Surrogate-model predictions

estimated HSE06 gives a complex of a single Ba atom replacing Sc and one N atom in place of a host O atom at nearest-neighbour separation in cubic Sc2O3 (Ia-3) an energy lowering upon pairing, Ba_Sc(-1) + N_O(+2) → Ba_Sc–N_O(+1) of 1.39 eV.
ML-estimated HSE06 predicts that Na on Zn's site next to interstitial Fe in zinc-blende ZnS (F-43m) has a binding energy (positive if they attract) (between neutral defects) of 2.91 eV.
ML-HSE06 gives Mg substituting for Si immediately neighbouring Zr substituting for Si in β-Si3N4 an association energy for Mg_Si(0) + Zr_Si(0) → Mg_Si–Zr_Si(0) of 0.55 eV.
ML-estimated HSE06 predicts that interstitial Co next to interstitial Co in ferroelectric orthorhombic HfO2 has a charge-conserving binding energy for Co_i(0) + Co_i(0) → Co_i–Co_i(0) of 0.37 eV.
ML-estimated HSE06 gives interstitial Be beside a C atom occupying a Zn site in wurtzite ZnO an energy released by the reaction C_Zn(0) + Be_i(+2) + 2 e⁻ → C_Zn–Be_i(0) of 2.26 eV.
ML-HSE06 gives an extra F atom between lattice sites with Ta substituting for Ga as its nearest neighbour in zinc-blende GaP a binding energy (positive if they attract) (between neutral defects) of 1.85 eV.
ML-predicted HSE06 gives the Be_Al-Cu_i pair in alpha-Al2O3 (R-3c) a fixed-charge binding energy (q = +1) of 1.73 eV.
surrogate HSE06 gives the nearest-neighbour pair of one Zr atom in place of a host Si atom and Na occupying one Si site in α-quartz SiO2 a binding energy evaluated at mid-gap of 0.67 eV.
ML-estimated HSE06 gives substitutional Sr on the In site in the first coordination shell of substitutional Ag on the In site in bixbyite In2O3 an energy released by the reaction Ag_In(0) + Sr_In(0) → Ag_In–Sr_In(0) of 0.85 eV.
surrogate HSE06 predicts that Na occupying one Ge site directly beside the Mg-on-Ge substitution in alpha-quartz GeO2 (P3121) has a binding energy (positive if they attract) (between neutral defects) of 2.95 eV.
ML-HSE06 predicts that the nearest-neighbour configuration of one C atom in an interstitial position and the Na_i defect in silicon has a binding energy associated with C_i(-1) + Na_i(+1) → C_i–Na_i(0) of 1.07 eV.
ML-estimated HSE06 gives Al on Si's site next to Mg on Si's site in beta-SiC a binding energy of the complex formed via Al_Si(-1) + Mg_Si(-2) → Al_Si–Mg_Si(-3) of -1.03 eV.
surrogate HSE06 gives the Si-on-B substitution adjacent to an extra Cr atom between lattice sites in BN (F-43m) a defect-pair binding energy for Si_B(+1) + Cr_i(0) → Si_B–Cr_i(+1) of 0.8 eV.
ML-predicted HSE06 gives the nearest-neighbour configuration of Mn at an interstitial site and one Ta atom in place of a host Zr atom in monoclinic ZrO2 (P21/c) a binding energy for Ta_Zr(+1) + Mn_i(+3) → Ta_Zr–Mn_i(+4) of -0.35 eV.
ML-HSE06 predicts that the Al_Ti-C_O pair in anatase TiO2 has a defect-pair binding energy for Al_Ti(-1) + C_O(-2) → Al_Ti–C_O(-3) of -0.37 eV.
surrogate HSE06 predicts that Ca on the Ga sublattice paired with Cl at an interstitial site at nearest-neighbour distance in wurtzite GaN has a binding energy evaluated at the conduction band's bottom of 0.24 eV.
estimated HSE06 gives the 1NN complex of an interstitial Li atom with substitutional Te on the As site in ZB GaAs an energy gain upon Te_As(+1) + Li_i(+1) → Te_As–Li_i(+2) of -0.34 eV.
ML-estimated HSE06 predicts that Cl at an interstitial site paired with Cl at a site normally held by O at nearest-neighbour distance in Si2N2O (Cmc21) has an energy released by the reaction Cl_O(+1) + Cl_i(+1) → Cl_O–Cl_i(+2) of -0.27 eV.
estimated HSE06 gives a nearest-neighbor pair of Zn on the Al site and a C atom occupying a N site in wurtzite AlN a neutral-state association energy of 1.06 eV.
ML-estimated HSE06 gives a nearest-neighbor pair of substitutional W on the In sublattice and Li in place of one Ga atom in crystalline InGaZnO4, with Ga and Zn ordered in rows a binding energy (positive if they attract) (between neutral defects) of 5.17 eV.
ML-predicted HSE06 gives substitutional Al on the Ga sublattice next to Si at a Ga site in zinc-blende GaSb (F-43m) a binding energy in the neutral charge state of 0 eV.
ML-HSE06 gives the Na_Hf-Co_i pair in HfZrO4 (Pc) (an ordered alloy) a binding energy at E_F = the conduction band's bottom of 0.19 eV.
estimated HSE06 gives the Mo_Ga substitutional defect directly beside C on the Ga sublattice in beta-Ga2O3 a fixed-charge binding energy (q = +4) of -0.04 eV.
estimated HSE06 predicts that Cl replacing a C atom next to a C interstitial in diamond has a binding energy evaluated at the valence band's top of 1.4 eV.
ML-HSE06 predicts that the Cl_Ge-F_i complex in diamond-cubic Ge (Fd-3m) has a binding energy for E_F pinned at the conduction band's bottom of 0.93 eV.
ML-HSE06 predicts that Nb occupying one Mg site paired with one S atom in place of a host O atom at nearest-neighbour distance in MgO (Fm-3m) has a complex binding energy, Nb_Mg(0) + S_O(0) → Nb_Mg–S_O(0) of 0.5 eV.
ML-HSE06 gives F occupying one S site directly beside the Cl interstitial in 2H-MoS2 (P63/mmc) a complex binding energy, F_S(+1) + Cl_i(+1) → F_S–Cl_i(+2) of 0.21 eV.
surrogate HSE06 predicts that Ti substituting for Hf directly beside a single Cu interstitial in hafnon, HfSiO4 has a Fermi-level-dependent binding energy at the valence band's top of 0.42 eV.
ML-estimated HSE06 predicts that the La-on-Sr substitution directly beside Hf on the Ti sublattice in tetragonal SrTiO3 (I4/mcm) has a binding energy at E_F = the conduction band's bottom of -0.15 eV.
estimated HSE06 predicts that C substituting for La in the first coordination shell of Ca occupying one La site in hexagonal La2O3 has a binding energy of the pair in charge state +1 of 0.65 eV.